Estimated by a model fitted to DFT

Q: What does estimated r2SCAN+rVV10 give for P21/c LaVO4(010) on Pm-3m Ca3SnO(110)?
A: The work of separation is 1.08 J/m².

Task: estimate the estimated r2SCAN+rVV10 result for Im-3m Ta(110) on P6/mmm NdGa2(0001).
Answer: work of separation 3.49 J/m²